Estimates, from a fitted model

Columns: ML-estimated atomic volume [Å³]; ML-estimated bulk modulus B [gigapascals]; ML-estimated shear modulus [gigapascals]; ML-estimated enthalpy of formation ΔH_f [eV/at.]; ML-estimated total thermal conductivity [W m⁻¹ K⁻¹]
GaCuTeS: 22.6 68 30 -0.53 3.33
Cu2SbH4CS3N0.85O0.15: 15.02 23.4 11 -0.18 0.99
Mn2Sr2B6O13: 10.55 98 49 -2.80 3.11
Si3As3Rh: 18.23 109 67 -0.37 8.2
Li3P11H14N10: 12.78 15.9 11 -0.25 4.08
GdZnTe2O8: 12.77 119 53 -1.89 2.60
ScFeGa: 16.15 108 55 -0.49 9.9
Cs0.8La0.2Ag1.25Sb2: 32.2 30.5 17 -0.39 0.64